Surrogate-model predictions

Crystal, Space group, Case, Theory, Remark, Result
Ge-I, -, aluminum-indium pair (Al_Ge–In_Ge), ML-HSE, shallow levels aren't counted, (0/-) thermodynamic transition level above the valence band edge 0.15 eV
β-Ga2O3, -, iron-iron pair (Fe_Ga–Fe_Ga), ML-HSE, -, "E_bind (neutral pair from neutral constituents, positive = bound) 0.1 eV"
w-AlN, -, lanthanum-chromium pair (La_Al–Cr_i), estimated HSE, -, "E_bind (Fermi level at the valence band maximum, positive = bound) -0.09 eV"
zincblende ZnS, F-43m, "diffusion of the N_S-Vac_S complex, q = +1", ML-estimated r²SCAN, -, migration barrier 2.06 eV
MgO, Fm-3m, interstitial H next to interstitial N, surrogate HSE, -, "E_bind (Fermi level at the conduction band minimum, positive = bound) 0.07 eV"
zincblende GaSb, F-43m, "Si_i diffusion, q = 0", estimated HSE, -, migration barrier 0.61 eV
alpha-quartz SiO2, P3221, vacancy of O next to interstitial Na, ML-HSE, -, "E_bind ((Vac_O-Na_i)′ formed from Vac_O^× + Na_i′, positive = bound) 0.97 eV"
hafnon (HfSiO4), -, scandium-vacancy pair (Sc_Si–Vac_Si), surrogate HSE, -, "E_bind (neutral pair from neutral constituents, positive = bound) 1.17 eV"
wurtzite GaN, P6_3mc, yttrium-sodium pair (Y_Ga–Na_i), ML-estimated HSE, -, "E_bind (Fermi level in the middle of the gap, positive = bound) 0.12 eV"
2H-WS2, P63/mmc, Si on S's site next to interstitial C, surrogate HSE, -, "E_bind (Fermi level at the valence band maximum, positive = bound) 2.13 eV"
β-Si3N4, P63/m, Mn on Si's site next to interstitial K, ML-HSE, -, "E_bind ((Mn_Si-K_i)′′′ formed from Mn_Si′′ + K_i′, positive = bound) 0.06 eV"
4H-SiC, -, iron-palladium pair (Fe_C–Pd_Si), estimated HSE, -, "E_bind ((Fe_C-Pd_Si)^•• formed from Fe_C^•• + Pd_Si^×, positive = bound) 1.44 eV"
ordered Hf0.5Zr0.5O2, Pc, "scandium-silicon pair (Sc_Hf–Si_O), ordered mixed crystal", ML-predicted HSE, -, "E_bind ((Sc_Hf-Si_O)^• formed from Sc_Hf′ + Si_O^••, positive = bound) 1 eV"
h-BN, -, lithium-rhenium pair (Li_B–Re_B), ML-estimated HSE, shallow levels aren't counted, (+/0) thermodynamic transition level above the valence band edge 1.34 eV
wurtzite ZnO, P63mc, "interstitial Cu next to interstitial vanadium (V, which isn't a vacancy)", surrogate HSE, shallow levels aren't counted, (2+/+) thermodynamic transition level above the valence band edge 2.38 eV
c-In2O3, -, carbon-beryllium pair (C_In–Be_i), ML-HSE, -, "E_bind ((C_In-Be_i)^• formed from C_In^• + Be_i^•• + 2 e⁻, positive = bound) 1.51 eV"